Rough figures, taken from calculations and perturbed at random.

We consider In replacing Al or Ga at the interface of Al0.5Ga0.5As grown on GaAs(001) (1.56×10¹⁴ atoms/cm²), for which the approximate hybrid DFT (HSE06) segregation energy (from the interior of GaAs) is -0.04 eV.
The predicted segregation energy (from the interior of Si0.75Ge0.25) for As replacing Ge or Si at the interface between Si0.75Ge0.25 and the Si(110) substrate (1.19×10¹⁴ atoms/cm²) (remark: the alloy is an ordered stand-in), using approximate DFT (r2SCAN), is about -0.01 eV.
In this work, the segregation energy (from the interior of Al0.5Ga0.5As) for Mg replacing Al or Ga at the interface of Al0.5Ga0.5As grown on GaAs(001) (0.78×10¹⁴ atoms/cm²) at the approximate DFT (r2SCAN) level is about 0.0 eV.
The approximate DFT (r2SCAN) number for the segregation energy (from the interior of Si) of Li as an interstitial at the interface of GaP on Si(001) (0.84×10¹⁴ per cm²) is -0.09 eV.
Here the segregation energy (from the interior of Si) for Se replacing Ge or Si at the interface between Si0.75Ge0.25 and the Si(001) substrate (1.69×10¹⁴ atoms/cm²) (remark: the alloy is an ordered stand-in) is given by approximate DFT (r2SCAN) as -0.05 eV.
Property: segregation energy (from the interior of Ge); system: Al in place of Ge at the interface of GaAs on Ge(001) (1.55×10¹⁴ per cm²); approximate DFT (r2SCAN) value: about -0.66 eV.
The value we adopt for the approximate hybrid DFT (HSE06) segregation energy (from the interior of Si0.5Ge0.5) of Be in place of Ge or Si at the interface of Si0.5Ge0.5 on Si(110) (1.19×10¹⁴ per cm²) (remark: the alloy is an ordered stand-in) is 0.1 eV.
What does approximate hybrid DFT (HSE06) give for the segregation energy (from the interior of Si0.5Ge0.5) of H as an interstitial at the interface of Si0.5Ge0.5 on Ge(001) (1.55×10¹⁴ per cm²) (remark: the alloy is an ordered stand-in)? -0.01 eV.
Approximate DFT (r2SCAN) segregation energy (from the interior of GaAs) for F as an interstitial at the interface of Al0.25Ga0.75As on GaAs(001) (0.78×10¹⁴ per cm²): about -0.63 eV.
Estimated segregation energy (from the interior of GaAs) for Cd replacing Ga or In at the interface of In0.25Ga0.75As grown on GaAs(001) (1.56×10¹⁴ atoms/cm²) (approximate hybrid DFT (HSE06)): about -0.27 eV.
Modelling an interstitial Cl atom at the Si0.5Ge0.5-on-Ge(001) interface (0.78×10¹⁴ atoms/cm²) (remark: the alloy is an ordered stand-in) with approximate DFT (r2SCAN), one finds that the segregation energy (from the interior of Si0.5Ge0.5) is 0.15 eV.
